Please note that all values here are machine-learned estimates of the indicated method's results, not actual calculations or measurements. Some random noise has been added.

Next is the Cl_i defect held at a vacant site bordered by two Al in substitutional positions in diamond cubic Si (Fd-3m), where ML-HSE06 puts the interstitial detachment energy (cost of moving the added interstitial far from the cluster, all species neutral) at 4.6 eV.
Method: ML-HSE06; property: binding energy E$_b$ (neutral defects, positive = bound); structure: Ru replacing Si complexed with an interstitial F atom in zincblende SiGe (ordered mixed crystal); value: 1.4 eV.
Our ML-HSE06 estimate of the association energy for neutral defects (energy cost of separating the pair) for the hydrogen-scandium pair (H_S–Sc_Zn) in zinc-blende ZnS is about 1.63 eV.
In this work, the bulk-to-interface transfer energy (dopant energy at the best interface site minus that in the semiconductor) for cobalt at an interstitial site at the Si (100) face beneath a layer of Y (hcp) (remark: an idealized interface) at the ML-r2SCAN level is about -2.8 eV.
Applied to the Sn (100)/antifluorite-type Li₂O (111) stack with 1.4e15 atoms/cm² of carbon between the layers (remark: this method failed a lab check: a work of adhesion's change between two substrates), ML-r²SCAN+rVV10 gives the relaxed work of separation (cost per unit area of detaching the film, with the impurity on the more favourable face) as 0.4 J/m².
The ML-HSE06 number for the binding energy (positive if they attract) (between neutral defects) of a fluorine–cobalt defect pair (F$_{Si}$–Co$_{Si}$) in silicon-I is about 2.3 eV.
The ML-r2SCAN result for the work of adhesion (energy per area to part the interface into relaxed surfaces, leaving the impurity where the energy is lower) of the interface between Sb (0001) and ZrO2-ended cubic perovskite-type BaZrO₃ (001) containing a sheet density of 2.4e14 oxygen atoms per cm² (remark: not checked against measurements) is about 0.3 J/m².
ML-HSE06 pairing energy (positive = bound) for neutral pair from neutral constituents for the Na–Hf complex (Na_i–Hf_i) in fluorite CeO2: 1.3 eV.
Next is interstitial zirconium at the interface that Ge (100) forms with RhGe (MnP type) (remark: an idealized interface), where ML-r2SCAN puts the minimum segregation energy (interface minus semiconductor interior, at the most favourable site) at -2.94 eV.
